Surrogate-model predictions

According to ML-estimated r2SCAN+rVV10, the Ga2O3 (0001) (corundum type)–Os (0001) interface (remark: this method failed a lab check: a work of adhesion's change between two substrates) has a work of interfacial separation per unit area of 1.36 J m-2.
At the ML-estimated r2SCAN+rVV10 level, Pnma Cr3C(010) on Pnma NiGe(011) shows an interface separation energy of 3.97 J m-2.
At the ML-estimated r2SCAN+rVV10 level, P-6m2 WC(10-11) on P42/mnm SnO2(101) (remark: this method failed a lab check: work of separation) shows an interface separation energy of 4.03 J m-2.
At the ML-estimated r2SCAN+rVV10 level, P63/mmc Ti(0001) on P63/mmc RhTe(10-10) shows an interface separation energy of 3.45 J m-2.
At the ML-estimated r2SCAN+rVV10 level, a Cu (111)/RbNdO2 (0001) stack (remark: this method failed a lab check: work of separation) shows an interface separation energy of 0.48 J m-2.
At the ML-estimated r2SCAN+rVV10 level, an YCu5 (11-21)/FeNi (100) stack shows an interface separation energy of 3.67 J m-2.
At the ML-estimated r2SCAN+rVV10 level, a TbN (100)/RbF (100) stack shows an interface separation energy of 0.39 J m-2.
At the ML-estimated r2SCAN+rVV10 level, a Ti2GaN (0001)/c-BN (110) stack (remark: this method failed a lab check: work of separation) shows an interface separation energy of 4.09 J m-2.
At the ML-estimated r2SCAN+rVV10 level, Pm-3m NbRh3(100) on P63/mmc RhTe(10-10) shows an interface separation energy of 3.05 J m-2.
At the ML-estimated r2SCAN+rVV10 level, the molybdenum disilicide-type WSi2 (110)–Tl (0001) interface (remark: this method has passed no lab check, and failed one on pairs that react) shows a work of interfacial separation per unit area of 1.51 J m-2.
According to ML-estimated r2SCAN+rVV10, an Au (110)/Ba2CaWO6 (101) stack (remark: this method failed a lab check: work of separation) has an interface separation energy of 0.95 J m-2.
According to ML-estimated r2SCAN+rVV10, a fcc Co (100)/MoSi2 (110) stack has an interface separation energy of 4.25 J m-2.
According to ML-estimated r2SCAN+rVV10, a Co2MnGa (100)/CoB (210) stack has an interface separation energy of 4.91 J m-2.
At the ML-estimated r2SCAN+rVV10 level, a Mo (111)/LiBr (100) stack (remark: this method failed a lab check: work of separation) shows an interface separation energy of 0.82 J m-2.
According to ML-estimated r2SCAN+rVV10, a HfGe2 (001)/Ag3Sn (001) stack has an interface separation energy of 1.57 J m-2.
At the ML-estimated r2SCAN+rVV10 level, a Ti (10-10)/MoSi2 (001) stack shows an interface separation energy of 4.44 J m-2.